According to ML-r2SCAN with hybrid band edges, amorphous Si0.9Mg0.1O1.9 on Ge (remark: a learned potential made the glass; this method failed a lab check) has an electron barrier of 4.27 eV.
According to ML-r2SCAN with hybrid band edges, the interface between a-N0.7Ti0.3O2.35 and 4H-SiC (remark: a learned potential made the glass; this method failed a lab check) has an electron barrier of 0.97 eV.
At the ML-r2SCAN with hybrid band edges level, the interface between a-Ta0.6Ti0.4O2.3 and WS2 monolayer (remark: a learned potential made the glass; this method failed a lab check) shows an electron barrier of 0.39 eV.
According to ML-r2SCAN with hybrid band edges, the interface between a-Ti0.8Ba0.2O1.8 and 4H-SiC (remark: a learned potential made the glass; this method failed a lab check) has an electron barrier of -0.24 eV.